Estimates from a network trained on simulations for real and hypothetical materials (not first-principles results):

- P63/mmc Ti2InN(0001) on C2/m NbAs2(10-1), fit 2: ML-r2SCAN+rVV10 work function difference (Ti2InN minus NbAs2) -0.29 eV
- C15 YPt2(111) covered by anti-ThCr2Si2-type La2BiO2(103): ML-r2SCAN+rVV10 work function difference (La2BiO2 minus YPt2) -0.42 eV
- tetragonal Mo5Si3(100) covered by cubic MgAu(100): ML-r2SCAN+rVV10 work function difference (MgAu minus Mo5Si3) 0.22 eV
- rock-salt HoAs(100) covered by tetragonal Hf3Ge2(110): ML-r2SCAN+rVV10 work function difference (Hf3Ge2 minus HoAs) 0.24 eV